{"compound": "PtP4O11", "space_group": "P-1", "method": "ML-r2SCAN", "estimated minimum direct energy gap [eV]": 2.9}
{"compound": "Sc4AlC2Sb", "space_group": "Cmcm", "method": "ML-r2SCAN", "mean sound velocity vm [km s⁻¹]": 4.4}